Approximate values: calculated results with some random noise added.

The complex binding energy (C(O)^6+ + Ge(In)^1+ -> (C(O)-Ge(In))^7+, > 0 is attractive) obtained with approximate DFT-HSE06 for a defect pair of germanium on the indium site and carbon on the oxygen site in bixbyite In2O3 (remark: the host may rearrange around C_O–Ge_In(+7); C_O–Ge_In(+7) may not be converged; C_O(+6) may not be converged) is -1.23 eV.
We consider a defect pair of oxygen in an interstitial position and carbon on the nitrogen site in β-Si3N4, for which the approximate DFT-HSE06 complex binding energy (neutral pair from neutral constituents, > 0 is attractive) is about 1.57 eV.
The approximate DFT-r2SCAN result for the acceptor level (1-/0) above E_v of O on C's site next to a vacancy of C in C (Fd-3m) is 2.99 eV.
As for boron diffusing interstitially in BeO (P6_3mc, wurtzite, q = -1), the three-dimensional diffusion barrier (upper limit) with approximate DFT-r2SCAN comes out at about 0.86 eV.
The approximate r²SCAN+rVV10 with HSE06 band edges value of the conduction band offset of Lu2Ti2O7 with respect to HfO2 for cubic Lu2Ti2O7 (100) deposited on tetragonal HfO2 (001) is -2.14 eV.
[approximate r²SCAN+rVV10 with HSE06 band edges] The conduction band offset of CdO with respect to InI for cubic CdO (100) deposited on orthorhombic InI (010) is -1.83 eV.
For the LaOBr/GaS vdW heterojunction (remark: this method failed a lab check: barrier for holes), we find the approximate r²SCAN+rVV10 with HSE06 band edges valence band offset of GaS with respect to LaOBr to be 1.02 eV.
[approximate DFT-HSE06] The 3D migration barrier for La migration by the interstitial mechanism in Al2O3 (R-3c, corundum, charge +3) (remark: r2SCAN's barrier changed by -0.49 eV from the smaller supercell to the larger, so it may not be converged in the cell's size; In r2SCAN a form with the displaced host atom further from the guest, or the host further rearranged, lies up to 0.6 eV below the lowest compact form) is 4.74 eV.
Evaluating the solute-vacancy binding energy (positive when binding is favorable) for the molybdenum–vacancy pair moving on the silver sublattice in Ag (Fm-3m, fcc) with approximate DFT-r2SCAN gives about 0.01 eV.
For reference, the approximate DFT-r2SCAN 3D migration barrier for zinc diffusing interstitially in AlAs (F-43m, zinc-blende, q = 0) is 1.1 eV.
The entry for vanadium diffusing interstitially in LiTaO3 (R3c, rhombohedral, q = +5) (remark: The lowest form's or the saddle's largest moves, in the smaller cell and then in HSE06, add up to over 0.8 Å, so HSE06's value is less sure) records the approximate DFT-HSE06 3D migration barrier as 3.0 eV.
Based on approximate DFT-r2SCAN, the triple acceptor level (3-/2-) above E_v for a defect pair of a gallium-site vacancy and carbon on the arsenic site in zinc-blende GaAs (F-43m) (remark: C_As–v_Ga can rearrange into a lower defect) is estimated at 0.57 eV.
Within approximate DFT-HSE06, the dopant energy at the interface relative to that in bulk GaN for the chlorine interstitial at the interface between Al0.25Ga0.75N and the GaN(0001) substrate (areal density 2.85 × 10¹⁴ cm⁻²) (remark: a nearly equal site gives another shift) comes to about -0.08 eV.
